1. Au₄RbCs₃ (P6₃): ML-r²SCAN+rVV10 distance to the next valence band 0.947 eV
2. C₂₂H₃₂SrN₁₂O₁₀ (P1̄): ML-r²SCAN+rVV10 distance to the next valence band 0.029 eV
3. Ti₆Bi₇LaO₂₄ (P1): ML-r2SCAN distance to the next valence band 0.034 eV
4. In(IO3)3 (P63): ML-r2SCAN distance to the next valence band 0.000 eV
5. SnMgNa₂S₄ (I4̄): ML-r²SCAN+rVV10 distance to the next valence band 0.246 eV
6. Mo₁₂H₈F₆O₃ (Pm): ML-r²SCAN+rVV10 distance to the next valence band 0.062 eV
7. CsSO₂F (Pnma): ML-r2SCAN distance to the next valence band 0.001 eV
8. Cu₄K₂S₃ (Pmmn): ML-r2SCAN distance to the next valence band 0.008 eV
9. HgCu₂SiTe₂S₂ (Fmm2): ML-r²SCAN+rVV10 distance to the next valence band 0.216 eV
10. Sr₃P₄O₁₃ (C2/c): ML-r2SCAN distance to the next valence band 0.001 eV
11. Ba₃NaSbO₆ (R3̄c): ML-r²SCAN+rVV10 distance to the next valence band 0.002 eV
12. RbSiBH₂S₅ (P2₁/m): ML-r²SCAN+rVV10 distance to the next valence band 0.003 eV